| Compound | Symmetry | Method | Maximum longitudinal piezoelectric strain coefficient [pC/N] |
|---|---|---|---|
| BaZnTe2O7 | #40 | ML-r2SCAN | 3 |